Approximate values: calculated results with some random noise added.

The transition level above valence band (+2/+1) that approximate HSE06 assigns to a pair made of a nitrogen vacancy and calcium substituting for aluminum in wurtzite AlN (No. 186) is 1.56 eV.
For a pair made of yttrium substituting for zirconium and titanium substituting for hafnium in HfZrO4 (No. 7, atomically ordered alloy), approximate r2SCAN gives the transition level above valence band (-1/-2) as about 3.36 eV.
Checked the approximate PBE0 transition level above valence band (+2/+1) for Si on Hf's site next to Si on Hf's site in HfSiO4 (I41/amd) and got 1.31 eV.
We consider a pair made of oxygen substituting for nitrogen and oxygen substituting for nitrogen in hexagonal BN, for which the approximate r2SCAN transition level above valence band (0/-1) is 3.98 eV.
Method: approximate r2SCAN; property: transition level above valence band (+1/0); structure: a pair made of the iron interstitial and a substitutional gallium dopant in diamond cubic Si; value: 0.2 eV.
The approximate PBE0 prediction for the transition level above valence band (+1/-1) of a pair made of tantalum substituting for hafnium and tin substituting for hafnium in monoclinic HfO2 (No. 14) is about 4.64 eV.
